Values estimated by a neural network for materials that may not exist (not first-principles results):

Sr$_5$Ag$_2$N (100) surface (Fmmm) / ML-DFT-r2SCAN / specific surface energy 0.43 J m-2